ML-r2SCAN predicts that LiMn6Ge6 (P6/mmm) has a universal anisotropy index (5G_V/G_R + K_V/K_R − 6) of 0.215. ML-r2SCAN predicts that IrMg4 (I4/m) has a universal anisotropy index (5G_V/G_R + K_V/K_R − 6) of 2.27. ML-r2SCAN gives Ga3NbSc4 (I4/mcm) a universal anisotropy index (5G_V/G_R + K_V/K_R − 6) of 0.90. ML-r2SCAN gives Fe4MnReSi2 (I4mm) a universal anisotropy index (5G_V/G_R + K_V/K_R − 6) of 1.17. ML-r2SCAN gives Ag3Ca20Ga6Ni9Pd2 (Cmm2) a universal anisotropy index (5G_V/G_R + K_V/K_R − 6) of 0.223. ML-r2SCAN predicts that As3B4Si (P-43m) has a universal anisotropy index (5G_V/G_R + K_V/K_R − 6) of 0.235. ML-r2SCAN predicts that Ag4Hf3Sb4 (I-42m) has a universal anisotropy index (5G_V/G_R + K_V/K_R − 6) of 0.39. ML-r2SCAN+U predicts that CdNiF4 (I41md) has a universal anisotropy index (5G_V/G_R + K_V/K_R − 6) of 4.3. ML-r2SCAN predicts that GePd3 (Cmmm) has a universal anisotropy index (5G_V/G_R + K_V/K_R − 6) of 1.30. ML-r2SCAN predicts that Ag3F3O3S (R3) has a universal anisotropy index (5G_V/G_R + K_V/K_R − 6) of 1.83. ML-r2SCAN+rVV10 predicts that Ag2BeS4Sn (I-4) has a universal anisotropy index (5G_V/G_R + K_V/K_R − 6) of 0.72. ML-r2SCAN+U predicts that N3O10U (P-1) has a universal anisotropy index (5G_V/G_R + K_V/K_R − 6) of 3.6. ML-r2SCAN+rVV10 predicts that Sn2TeY3 (P-3m1) has a universal anisotropy index (5G_V/G_R + K_V/K_R − 6) of 3.4. ML-r2SCAN gives Ca6In12Ir19Zr3 (Pm) a universal anisotropy index (5G_V/G_R + K_V/K_R − 6) of 0.33. ML-r2SCAN predicts that Al4CN3Ti8 (P-3m1) has a universal anisotropy index (5G_V/G_R + K_V/K_R − 6) of 0.037. ML-r2SCAN gives Nd4In2Pt9Rh7 (P213) a universal anisotropy index (5G_V/G_R + K_V/K_R − 6) of 0.110. ML-r2SCAN predicts that Ba6Mg3Zn8Ni8Ag3 (Cmcm) has a universal anisotropy index (5G_V/G_R + K_V/K_R − 6) of 0.60. ML-r2SCAN gives Al2CoZn (Cmcm) a universal anisotropy index (5G_V/G_R + K_V/K_R − 6) of 0.51. ML-r2SCAN predicts that In5La2Mg (I4/mmm) has a universal anisotropy index (5G_V/G_R + K_V/K_R − 6) of 0.084. ML-r2SCAN predicts that Ca2IrMoRh (Imm2) has a universal anisotropy index (5G_V/G_R + K_V/K_R − 6) of 0.82. ML-r2SCAN predicts that Cr2InNb3 (C2/c) has a universal anisotropy index (5G_V/G_R + K_V/K_R − 6) of 0.55. ML-r2SCAN gives F2OSe (P21) a universal anisotropy index (5G_V/G_R + K_V/K_R − 6) of 1.07. ML-r2SCAN gives Ni3PdSi4Zr2 (P-4m2) a universal anisotropy index (5G_V/G_R + K_V/K_R − 6) of 0.30. ML-r2SCAN predicts that Ir7Pd (Fm-3m) has a universal anisotropy index (5G_V/G_R + K_V/K_R − 6) of 0.277. ML-r2SCAN predicts that As4CuLa2Ni3 (P-4m2) has a universal anisotropy index (5G_V/G_R + K_V/K_R − 6) of 0.148. ML-r2SCAN predicts that Sc2ZnZr2 (I4/mmm) has a universal anisotropy index (5G_V/G_R + K_V/K_R − 6) of 0.93. ML-r2SCAN gives Ho3NS3 (C2/c) a universal anisotropy index (5G_V/G_R + K_V/K_R − 6) of 0.30. ML-r2SCAN gives Eu2Mg9SnRh6O6 (Cm) a universal anisotropy index (5G_V/G_R + K_V/K_R − 6) of 0.32. ML-r2SCAN predicts that HfNaO5P (C2/c) has a universal anisotropy index (5G_V/G_R + K_V/K_R − 6) of 3.2. ML-r2SCAN gives Co5TiZn4 (C2/m) a universal anisotropy index (5G_V/G_R + K_V/K_R − 6) of 1.56. ML-r2SCAN gives Cu4Ga6Nd2RhZr (Pmm2) a universal anisotropy index (5G_V/G_R + K_V/K_R − 6) of 0.191. ML-r2SCAN gives InNa3S3 (C2/c) a universal anisotropy index (5G_V/G_R + K_V/K_R − 6) of 1.00.